| Formula | Space group | Method | Shear modulus [GPa] |
|---|---|---|---|
| MgTi2Ir2AuAl2 | P-4m2 | ML-DFT (r2SCAN) | 60 |